Properties predicted by machine learning for materials that may not exist

Crystal  Symmetry  Theory  Magnetization [T]
Cu6Ni10Rh  Pm  ML-r2SCAN meta-GGA  0.395
Fe2Co7Al2B8  I-4m2  ML-r2SCAN meta-GGA  0.197
Sr₃Y₂Mn₂Nb₂As₂N₆S  I4mm  ML-r2SCAN meta-GGA  0.001
SrFeZrO₆  P312  ML-r2SCAN meta-GGA  0.270